TiSi₂ (010) [Cmcm]/hexagonal WSe₂ (0001); ML-r2SCAN+rVV10 with HSE06 band edges (remark: this method failed a lab check); φBn 0.4 eV